ML-r²SCAN predicts that the (110) YAl2Ni13S16 surface (space group No. 121) has a γ_surf of 0.71 J/m². ML-r2SCAN+rVV10 gives the (021) Ti8NiO18 surface (space group No. 12) a γ_surf of 1.08 J/m².